Estimated by a model fitted to DFT

ferroelectric orthorhombic hafnium oxide, complex formed by a vanadium interstitial defect and Zr incorporated on the Hf sublattice by ML-HSE06 (remark: shallow levels aren't counted) -> (2+/+) double donor level below the conduction band 2.82 eV